Approximate values from a learned model for real and hypothetical materials (not simulated directly):

1. C14H12CaP2S10 (P-1, no. 2): ML-r2SCAN+rVV10 m_h* 8 m_0
2. IrTe2 contact to 1L BiOBr: ML-r2SCAN+rVV10 unrelaxed work of separation W_sep 0.2 J/m2
3. Tl6Te3As2S2 (P2_1/c, no. 14): ML-r2SCAN and r2SCAN+rVV10 static k value 35
4. I4_1/amd SrCu2O2 (100)/Ia-3 In2O3 (100) interface: ML-r2SCAN+rVV10 with HSE06 band edges E_v(SrCu2O2) - E_v(In2O3) 1.9 eV
5. rubidium copper hafnium sulfide (RbCuHfS3) (Cmcm, no. 63), Cu_{S}: ML-HSE (remark: further charges may be stable) (0/1-) acceptor level above the valence band 1.5 eV
6. strontium hafnium nitride (SrHfN2) (P4/nmm, no. 129), O_{N}: ML-HSE (remark: further charges may be stable) (1+/0) donor level above the valence band 2.5 eV
7. P2_13 CoSi (100)/Fm-3m LaP (100) Schottky contact, coincidence cell 2: ML-r2SCAN+rVV10 with HSE06 band edges (remark: this method failed a lab check) barrier height Φ_Bn -0.4 eV
8. intermetallic MoNi (Pmma, no. 51), neutral V_{Ni}, nickel-rich environment: ML-r²SCAN formation enthalpy 2.4 eV
9. SrCoRuP2 (I-4m2), (001) surface: ML-RPBE ΔE_H (RPBE) -0.1 eV
10. cadmium platinum molybdenum oxide (CdPtMoO6) (P312, no. 149): ML-r²SCAN ε_∞ (r2SCAN) 6.8
11. mercury scandium niobium oxide (Hg2ScNbO6) (C2/m, no. 12): ML-HSE predicted energy band gap 3.1 eV
12. P-3m1 CaMg2As2(10-11) on Pnma YF3(010): ML-r2SCAN+rVV10 (remark: this method failed a lab check) work of separation 0.5 J/m2
13. AgScW2O8 (P2/c), neutral Ag vacancy, Ag-rich: ML-r²SCAN formation enthalpy 1.2 eV
14. yttrium platinum silicide (Y2PtSi3) (P6/mmm, no. 191), (11-21) slab: an ML model of the study of adsorption in HSE06+D4 (starting from r2SCAN's structures) oxygen adsorption energy E_ads at the HSE06-D4 level -2.0 eV
15. intermetallic ScMn6Al6 (Immm, no. 71), (013) slab: ML-GGA-PBEsol E_vac − E_F 4.3 eV
16. P-3m1 SrZn2As2 (0001)/R-3 MgPSe3 (0001) interface: ML-r2SCAN+rVV10 with HSE06 band edges E_v(SrZn2As2) - E_v(MgPSe3) 2.3 eV
17. interface of β-(Al0.375Ga0.625)2O3 with β-(Al0.625Ga0.375)2O3 grown on β-In0.25Ga1.75O3(001): an ML model of a dielectric-dependent hybrid + spin-orbit coupling (remark: this method failed a lab check) E_c(β-Al1.25Ga0.75O3) - E_c(β-Al0.75Ga1.25O3) 0.4 eV
18. SbAs3Se6 (P2_1/m, no. 11), Pr_{As}: ML-r2SCAN+rVV10 with HSE06 band edges (remark: further charges may be stable; 4f levels left out) (0/1-) acceptor level above the valence band 1.0 eV
19. cadmium tin fluoride (CdSnF6) (P4_2/n, no. 86), (100) slab, from the bulk band edges: ML-r2SCAN+U ionization potential (IP) 10.7 eV
20. V3Rh on 6H-SiC(000-1): ML-r2SCAN with HSE06 band edges (remark: this method failed a lab check) barrier height Φ_Bn 1.2 eV
21. Ni4BAs (Pnma, no. 62): ML-r²SCAN elastic shear modulus 57 GPa
22. Sr3Mg3Cr2Ga2Se12 (Pm, no. 6): ML-r2SCAN+rVV10 m_h* 1.4 m_0
23. BaScZn3NiPd (C2/m, no. 12): ML-r²SCAN K_0 60 GPa
24. magnesium europium oxide (MgEu2O2) (C2/c, no. 15), neutral V_{O}, oxygen-rich environment: ML-r²SCAN formation enthalpy 6.6 eV
25. TiWN4H2 (Pm, no. 6): ML-r2SCAN+rVV10 K_0 83 GPa
26. AuIn2/Cd2SeTe (001) interface: ML-r²SCAN interface energy E_int 0.5 J/m2
27. P212121 GeF2(011) on Fd-3m Ge(100), fit 2: ML-r2SCAN+rVV10 (remark: this method failed a lab check) work of separation 0.6 J/m2
28. Be5Hg5Te6S4 (Pbcm): ML-r2SCAN+rVV10 mean linear CTE at 300 K 8 ppm/K
29. RhSeI (C2/m, no. 12): ML-HSE predicted energy band gap 1.3 eV
30. barium cerium sulfide (Ba6CeS8) (Fm-3m, no. 225), (311) slab: ML-r²SCAN specific surface energy 0.6 J/m2
31. Ru2Rh6O13F19 (P-6, no. 174): ML-r2SCAN+rVV10 K_0 34 GPa
32. GdBi2O4Br (P4/mmm, no. 123): ML-r²SCAN static k value 26